Surrogate-model predictions

crystal, space group, system, theory, migration barrier [eV]
indium oxide, "Ia3̄, No. 206", "Moᵢ diffusion, bixbyite, 2+ charge state", ML-estimated HSE06 hybrid DFT, 1.67
CdTe, F-43m, "B migration by the vacancy mechanism, zinc-blende, on Cd's site, paired with a vacancy of Cd, charge -1", estimated r2SCAN meta-GGA, 1.98
tungsten diselenide, "P6₃/mmc, No. 194", "Zrᵢ diffusion, bulk 2H, 1+ charge state", ML-predicted HSE06 hybrid DFT, 1.82
silicon carbide, "P6₃mc, No. 186", "Sn–vacancy pair moving on the Si sublattice, 4H, 1+ charge state", estimated r2SCAN meta-GGA, 6.35